Values estimated by a neural network for known or invented materials (not simulated directly):

We ran ML-r2SCAN+U on NH₄CuPO₄·H₂O (Pmn2₁) and found that its bulk modulus K is 54 GPa.